Surrogate-model predictions

1. 4H-SiC in P63mc, single O atom replacing Si with a single Ca atom replacing Si as its nearest neighbour: ML-predicted HSE06 (remark: shallow levels aren't counted) location of ε(-1/-2) above the valence band edge 2.14 eV
2. ferroelectric orthorhombic HfO2, W-on-Hf substitution as a nearest neighbour of the Be_Hf substitutional defect: ML-HSE06 (remark: shallow levels aren't counted) thermodynamic charge transition level (-6/-8) from the valence band 5.99 eV
3. monoclinic ZrO2, silicon in place of one zirconium atom beside substitutional indium on the zirconium sublattice: ML-predicted HSE06 (remark: shallow levels aren't counted) -1/-2 thermodynamic level (from VBM) 4.99 eV
4. corundum (Al2O3), nearest-neighbour pair of Cl at an interstitial site and one Li atom in an interstitial position: surrogate HSE06 binding energy (positive if they attract) (Cl_i(0) + Li_i(+1) → Cl_i–Li_i(+1)) 0.38 eV